Machine-learning estimates for known or invented materials (not calculations)

We ran ML-r2SCAN+rVV10 on the BiO2(111) [C2/c]/MgWO4(010) [P2/c] interface (remark: this method failed a lab check) and found that its interface separation energy is 0.8 J m⁻².
We ran ML-r2SCAN with HSE06's shift on melt-quenched amorphous Hf0.62La0.24Al0.14O1.12N0.46 (remark: a learned potential made the glass; this method failed a lab check) and found that its estimated Tauc-plot optical bandgap is 3.7 eV.